Q: What does ML-r²SCAN give for TlSc5S8 (C2/m) (remark: without LO-TO splitting)?
A: The top zone-centre optical mode is 379 cm-1.